compound  space group  functional  remark  ω_max(Γ) [cm-1]
Ba2ZnBiO6  P2_1/c  ML-DFT-r2SCAN  without LO-TO splitting  598
K3LiIrO4  C2/c  ML-DFT-r2SCAN  without LO-TO splitting  743